Machine-learning estimates, not calculations

compound  theory  remark  work of separation [J/m²]
Ti2GaC(0001) (P63/mmc)/Mo2B(101) (I4/mcm) junction  ML-estimated r²SCAN+rVV10  -  4.83
Fddd TiSi2(111) on Pmn21 AgCu2PS4(010)  ML-estimated r²SCAN+rVV10  this method failed a lab check: work of separation  1.09
KHgF3(110) (Pm-3m)/LaAlO3(110) (Pm-3m) junction  ML-estimated r²SCAN+rVV10  -  1.88
Ir(100) (Fm-3m)/Rh2P(111) (Fm-3m) junction  ML-estimated r²SCAN+rVV10  -  3.88
Ti5Si4(101) (P41212)/NbSi2(10-10) (P6222) junction  ML-estimated r²SCAN+rVV10  -  3.51
Os(0001) in contact with Ti-terminated Mn5Si3-structured Ti5Si3(10−11)  ML-estimated r²SCAN+rVV10  this method has passed no lab check, and failed one on pairs that react  4.67
TaN(100) (Fm-3m)/HfTe3(001) (P21/m) junction  ML-estimated r²SCAN+rVV10  -  1.23
Pm-3n Mo3Ge(110) on P63mc CdSe(11-20)  ML-estimated r²SCAN+rVV10  this method failed a lab check: work of separation  2.25
Pm-3n Nb3Ge(111) on P63/mmc Mg(0001)  ML-estimated r²SCAN+rVV10  -  2.08
Zr5Si3(10-10) (P63/mcm)/GaN(110) (F-43m) junction  ML-estimated r²SCAN+rVV10  this method failed a lab check: work of separation  3.47
Nb5Te4(110) (I4/m)/TiN(100) (Fm-3m) junction  ML-estimated r²SCAN+rVV10  -  0.76
ThRh3(100) (Pm-3m)/Pb(100) (Fm-3m) junction  ML-estimated r²SCAN+rVV10  -  2.87
BaS3(101) (P-421m)/Bi2O2Te(101) (I4/mmm) junction  ML-estimated r²SCAN+rVV10  -  0.51
Be(0001) in contact with ZrO2(111) (baddeleyite type)  ML-estimated r²SCAN+rVV10  this method failed a lab check: a work of adhesion's change between two substrates  1.19
ZrSe3(001) (P21/m)/WS2(0001) (P63/mmc) junction  ML-estimated r²SCAN+rVV10  -  0.3
Sn(110) (I41/amd)/TeO3(11-20) (R-3c) junction  ML-estimated r²SCAN+rVV10  this method failed a lab check: work of separation  2.75